Estimated by a model fitted to DFT

Within estimated DFT-HSE06, Cd on Al's site next to interstitial O in rhombohedral LaAlO3 [R-3c] (remark: shallow levels aren't counted) is found to have a charge-state transition level (+3/+2) referenced to the VBM of 0.16 eV.
Within ML-DFT-HSE06, a nitrogen interstitial defect neighboring boron on a lattice site in c-Si is found to have a binding energy (> 0 is attractive) for E_F at midgap of 1.16 eV.